{"formula": "Eu16Ge15NbO48", "sg": "Fm-3m", "case": "(100) surface", "xc": "ML-r2SCAN", "surface energy [J m⁻²]": 1.09}
{"formula": "HfIn3Ga(103) slab", "sg": "I-4m2", "xc": "ML-r2SCAN", "surface energy [J m⁻²]": 0.84}
{"formula": "Y2O3", "sg": "R-3c", "case": "(11-20) surface", "xc": "ML-r2SCAN", "surface energy [J m⁻²]": 1.49}
{"formula": "Ba(PF6)2", "sg": "P1", "case": "(11-3) surface", "xc": "ML-r2SCAN", "surface energy [J m⁻²]": 0.14}